Estimated by a model fitted to DFT

{"formula": "4H-SiC", "case": "(S_C + In_C) complex", "xc": "ML-estimated HSE06", "remark": "shallow levels aren't counted", "(+1/0) defect level above the top of the valence band [eV]": 2.93}
{"formula": "GaP", "case": "As diffusing interstitially, singly negative", "xc": "estimated HSE06", "migration barrier [eV]": 0.93}
{"formula": "beta-Si3N4", "sg": "#176", "case": "(Zr_Si + P_Si) complex", "xc": "ML-HSE06", "Eb for (P_Si–Zr_Si)^{•} from P_Si^{•} + Zr_Si^{×} (> 0 is attractive) [eV]": 0.28}
{"formula": "Si", "case": "(N_Si + Ag_Si) complex", "xc": "ML-HSE06", "remark": "shallow levels aren't counted", "(+1/0) defect level above the top of the valence band [eV]": 0.19}
{"formula": "2H-MoS2", "case": "(C_S + Al_Mo) complex", "xc": "surrogate HSE06", "Eb for neutral pair from neutral constituents (> 0 is attractive) [eV]": 0.61}
{"formula": "bixbyite In2O3", "sg": "Ia-3", "case": "Mo on In's site next to P on O's site", "xc": "ML-estimated HSE06", "Eb for Fermi level in the middle of the gap (> 0 is attractive) [eV]": -0.39}
{"formula": "cubic Y2O3", "sg": "#206", "case": "(Cu_i + Be_Y) complex", "xc": "ML-HSE06", "remark": "shallow levels aren't counted", "(+2/+1) defect level below the bottom of the conduction band [eV]": 4.68}
{"formula": "sapphire (Al2O3)", "case": "(V_Al + Be_Al) complex", "xc": "estimated HSE06", "remark": "shallow levels aren't counted", "(0/-1) defect level below the bottom of the conduction band [eV]": 6.63}
{"formula": "wurtzite AlN", "sg": "P63mc", "case": "As on N's site next to Si on Al's site", "xc": "ML-HSE06", "Eb for (As_N–Si_Al)^{•} from As_N^{×} + Si_Al^{•} (> 0 is attractive) [eV]": 0.35}
{"formula": "monoclinic ZrO2", "case": "(W_Zr + Li_Zr) complex", "xc": "ML-estimated HSE06", "remark": "shallow levels aren't counted", "(-1/-2) defect level below the bottom of the conduction band [eV]": 1.56}
{"formula": "alpha-quartz SiO2", "case": "(K_i + P_O) complex", "xc": "ML-predicted HSE06", "Eb for neutral pair from neutral constituents (> 0 is attractive) [eV]": 4.91}
{"formula": "AlAs", "case": "(Zr_Al + Sc_Al) complex", "xc": "surrogate HSE06", "remark": "shallow levels aren't counted", "acceptor ionization energy (0/-1) [eV]": 2.03}
{"formula": "Ge", "case": "(Zn_Ge + Sn_Ge) complex", "xc": "estimated HSE06", "Eb for (Sn_Ge–Zn_Ge)′ from Sn_Ge^{×} + Zn_Ge′′ + h⁺ (> 0 is attractive) [eV]": 0.1}
{"formula": "zircon-type HfSiO4", "sg": "#141", "case": "Ti diffusing interstitially, net charge 0", "xc": "ML-predicted HSE06", "migration barrier [eV]": 0.69}
{"formula": "polar orthorhombic HfO2", "sg": "#29", "case": "(N_i + Nb_Hf) complex", "xc": "surrogate HSE06", "Eb for (Nb_Hf–N_i)′′′ from Nb_Hf′′ + N_i′ (> 0 is attractive) [eV]": 0.28}
{"formula": "zinc-blende GaAs", "sg": "F-43m", "case": "F on As's site next to S on As's site", "xc": "estimated HSE06", "Eb for Fermi level in the middle of the gap (> 0 is attractive) [eV]": 0.38}
{"formula": "rutile GeO2", "sg": "P42/mnm", "case": "Ga on Ge's site next to interstitial O", "xc": "estimated HSE06", "Eb for neutral pair from neutral constituents (> 0 is attractive) [eV]": 1.41}
{"formula": "ZnSe", "case": "(Ga_Zn + Al_Zn) complex", "xc": "estimated HSE06", "Eb for (Al_Zn–Ga_Zn)^{×} from Al_Zn^{•} + Ga_Zn′ (> 0 is attractive) [eV]": 0.5}
{"formula": "rhombohedral YOF", "sg": "#166", "case": "C diffusing interstitially, doubly positive", "xc": "ML-predicted HSE06", "migration barrier [eV]": 1.28}
{"formula": "β-Ga2O3", "sg": "C2/m", "case": "W on Ga's site next to interstitial Ni", "xc": "ML-HSE06", "Eb for (W_Ga–Ni_i)^{•} from W_Ga^{•} + Ni_i^{×} (> 0 is attractive) [eV]": 0.28}
{"formula": "rhombohedral LaAlO3", "sg": "#167", "case": "Si diffusing interstitially, doubly positive", "xc": "surrogate HSE06", "migration barrier [eV]": 1.79}
{"formula": "monoclinic HfZrO4", "sg": "#7", "case": "(V_Hf + B_Zr) complex, ordered arrangement of the alloy atoms", "xc": "ML-HSE06", "remark": "shallow levels aren't counted", "(-1/-2) defect level above the top of the valence band [eV]": 1.82}
{"formula": "h-BN", "sg": "P6_3/mmc", "case": "Zn-for-B substitution neighboring a Cu interstitial defect", "xc": "estimated HSE06", "remark": "shallow levels aren't counted", "(+1/0) defect level above the top of the valence band [eV]": 1.74}
{"formula": "InP", "case": "W diffusing interstitially, net charge +6", "xc": "ML-HSE06", "migration barrier [eV]": 2.72}
{"formula": "diamond (C)", "case": "(Sr_C + Mg_C) complex", "xc": "surrogate HSE06", "remark": "shallow levels aren't counted", "acceptor ionization energy (0/-1) [eV]": 2.95}
{"formula": "anatase TiO2", "sg": "#141", "case": "(O_i + As_Ti) complex", "xc": "ML-predicted HSE06", "remark": "shallow levels aren't counted", "(+3/+2) defect level above the top of the valence band [eV]": 1.08}
{"formula": "zinc-blende SiGe", "case": "vanadium in an interstitial position next to As substituting for Ge, ordered arrangement of the alloy atoms", "xc": "surrogate HSE06", "remark": "shallow levels aren't counted", "(+1/0) defect level above the top of the valence band [eV]": 0.84}
{"formula": "MgO", "case": "(Fe_i + Be_Mg) complex", "xc": "estimated HSE06", "Eb for Fermi level at the valence band maximum (> 0 is attractive) [eV]": 0.67}
{"formula": "cassiterite (SnO2)", "case": "(Li_i + Si_Sn) complex", "xc": "ML-estimated HSE06", "Eb for Fermi level at the conduction band minimum (> 0 is attractive) [eV]": 0.35}
{"formula": "fluorite CaF2", "case": "(H_i + As_F) complex", "xc": "estimated HSE06", "Eb for neutral pair from neutral constituents (> 0 is attractive) [eV]": 3.8}
{"formula": "wurtzite GaN", "sg": "P63mc", "case": "interstitial Co next to interstitial Mn", "xc": "ML-predicted HSE06", "Eb for neutral pair from neutral constituents (> 0 is attractive) [eV]": 0.64}
{"formula": "InGaZnO4", "sg": "P2/m", "case": "Sn on Ga's site next to interstitial Fe, an ordered alloy", "xc": "ML-predicted HSE06", "Eb for (Sn_Ga–Fe_i)^{••••} from Sn_Ga^{•} + Fe_i^{•••} (> 0 is attractive) [eV]": -1.48}